# ML estimates for known or invented materials (not first-principles results)

Compound, Symmetry, System, Theory, Remark, Result
K3NaP2O7, C2221, "Na vacancy, in the growth that favours it most", ML-r2SCAN with HSE06 band edges, further charges may be stable, defect formation energy with EF halfway between the VBM and CBM -0.63 eV
Mg2SeS, R-3m, -, ML-r2SCAN+rVV10, -, modulus of rigidity 52 GPa
Hf3O5(O2), Pmmn, -, ML-HSE, -, estimated bandgap 3.85 eV
Ag2CdSiTe3S, Cm, -, ML-r²SCAN, -, estimated bandgap 0.78 eV